Machine-learning estimates, not calculations

{"formula": "o-hafnium(IV) oxide", "sg": "Pca2₁", "case": "W incorporated on the Hf sublattice adjacent to Mg incorporated on the Hf sublattice (W_{Hf}–Mg_{Hf})", "xc": "ML-DFT-HSE06", "binding energy E_b (neutral pair from neutral constituents, positive means attraction) [eV]": 5.14}